Predictions of a model fitted to DFT for real and hypothetical materials.

- MoO₂(001) [P4₂/mnm] on MgNb₂O₆(110) [Pbcn]: ML-r²SCAN+rVV10 with HSE06 band edges (remark: this method failed a lab check) electron barrier 1.41 eV